Machine-learning estimates for possibly hypothetical materials

Within ML-DFT (r2SCAN), EuPd2Ag in Immm is found to have a minimum unscreened ħω_p over polarizations of 3.21 eV.

Sr2Ca2CuO5 in P4/nmm was studied in ML-r2SCAN+U, where its magnetic energy difference ΔE = E_other − E_FM (lowest-energy other order) equals -44 meV per magnetic atom.

La10Mg2Ti7ZnO35 in P-1 was studied in ML-DFT (r2SCAN), where its elastic stiffness constant C11 equals 253 GPa.

triclinic ZnIrB in P-1, No. 2 was studied in ML-DFT (r2SCAN), where its elastic stiffness constant C13 equals 134 GPa.

Within ML-r2SCAN+U, AgNi3O2Cl6 in P2/m is found to have a maximum local moment m_max of 1.61 Bohr magnetons.

Within ML-DFT (r2SCAN), monoclinic ScIr5B4 in C2/m, No. 12 is found to have an interband imaginary permittivity ε″ at 1 eV of 21.5.

Within ML-DD-r2SCANH with spin-orbit coupling, monoclinic Ba2Nb2O7 in C2/c, No. 15 is found to have a difference between the lowest direct and fundamental band gaps (E_dir − E_g) in DD-r2SCANH of 0.034 eV.

Within ML-DFT (r2SCAN), hexagonal Co3Ni12Ge2Ir3Au in P6/mmm, No. 191 (remark: probably metallic, and in good metals electrons carry most of the heat) is found to have a κ_L,min of 1.15 W m⁻¹ K⁻¹.

tetragonal ScMnNiSb2 in I-4m2, No. 119 was studied in ML-DFT (r2SCAN), where its plasmonic quality factor −ε_1/ε_2 at 633 nm equals 0.03.

tetragonal MgLa2InN in P4/mmm, No. 123 was studied in ML-r2SCAN+rVV10, where its elastic stiffness constant C66 equals 46.9 GPa.

tetragonal HfPd9Ga2 in P4/mmm, No. 123 was studied in ML-DFT (r2SCAN), where its elastic stiffness constant C11 equals 225 GPa.

Within ML-HSE06+SOC, Zn0.5625Cd0.4375Se/Zn0.375Mg0.625S on GaAs(001) is found to have an estimated E_g(Zn0.375Mg0.625S) of 3.84 eV.

Within ML-DFT (r2SCAN), tetragonal Mg2BeSiSe4 in I-42m, No. 121 is found to have a band center of the strongest IR absorption of 372 cm⁻¹.

trigonal Sc3In8Pt9C in P-3m1, No. 164 was studied in ML-DFT (r2SCAN), where its optical reflectivity R at 633 nm equals 55.7 %.

La2Zn4IrPd in Pmmn was studied in ML-DFT (r2SCAN), where its interband imaginary permittivity ε″ at 1.25 eV equals 25.6.

cubic CuPt5S8 in F-43m, No. 216 was studied in ML-DFT (r2SCAN), where its minimum unscreened ħω_p over polarizations equals 2.21 eV.